CoInMg8Zn (Cmmm)
functional: ML-DFT (r2SCAN)
E_form: 0.01 eV/atom